Within ML-r²SCAN, Mo and Ir on each other's sites in MoIr3 (#221) (charge: 0) is found to have a total energy change on exchanging the positions of two nearby atoms of 1.07 eV. Within ML-r²SCAN, Ge and Co on each other's sites in CoGe12 (#204) (charge: 0) is found to have a total energy change on exchanging the positions of two nearby atoms of 2.49 eV. N and Co on each other's sites in CoN2 (Cmce) (charge: 0) was studied in ML-r²SCAN, where its total energy change on exchanging the positions of two nearby atoms equals 4.70 eV. In and Mg on each other's sites in Mg3InTe4 (#221) (charge: 0) was studied in ML-r2SCAN+rVV10, where its total energy change on exchanging the positions of two nearby atoms equals 0.00 eV. Within ML-r²SCAN, Cu and Ga on each other's sites in Sc3Ga6Cu2Sn3 (#11) (charge: 0) is found to have a total energy change on exchanging the positions of two nearby atoms of 0.16 eV. Within ML-r²SCAN, V and W on each other's sites in VW5Mo4 (P4/mmm) (charge: 0) is found to have a total energy change on exchanging the positions of two nearby atoms of -0.20 eV. Within ML-r²SCAN, Na and F on each other's sites in Na2F (#164) (charge: 0) is found to have a total energy change on exchanging the positions of two nearby atoms of 2.73 eV. Ge and Zr on each other's sites in Zr3GeC2 (#194) (charge: 0) was studied in ML-r²SCAN, where its total energy change on exchanging the positions of two nearby atoms equals 5.55 eV. Nb and Rh on each other's sites in Ta4Nb5Rh2 (#12) (charge: 0) was studied in ML-r²SCAN, where its total energy change on exchanging the positions of two nearby atoms equals 0.39 eV. Within ML-r2SCAN+rVV10, As and Te on each other's sites in TaTi4Te7As2 (#12) (charge: 0) is found to have a total energy change on exchanging the positions of two nearby atoms of 0.52 eV. Ga and Ti on each other's sites in Ti3Ga (#86) (charge: 0) was studied in ML-r²SCAN, where its total energy change on exchanging the positions of two nearby atoms equals 1.43 eV. Ru and Mg on each other's sites in MgRu2 (#194) (charge: 0) was studied in ML-r²SCAN, where its total energy change on exchanging the positions of two nearby atoms equals 1.53 eV. Mg and B on each other's sites in LaRu2Mg2B (#123) (charge: 0) was studied in ML-r²SCAN, where its total energy change on exchanging the positions of two nearby atoms equals 2.45 eV. Ta and Ge on each other's sites in Ta6Ge5 (C2/m) (charge: 0) was studied in ML-r²SCAN, where its total energy change on exchanging the positions of two nearby atoms equals 2.64 eV. As and Ir on each other's sites in IrAs4 (#152) (charge: 0) was studied in ML-r²SCAN, where its total energy change on exchanging the positions of two nearby atoms equals 3.28 eV. Cu and Mn on each other's sites in MnCuB (#63) (charge: 0) was studied in ML-r²SCAN, where its total energy change on exchanging the positions of two nearby atoms equals 0.97 eV.